# Approximate values from a learned model for known or invented materials

- monoclinic CsRbSnSeS₂ (space group C2/m): ML-r²SCAN+rVV10 formation energy -1.12 eV/atom
- tetragonal CaSi₄Mg₂ (space group P4₂/mnm): ML-r2SCAN formation energy -0.13 eV/atom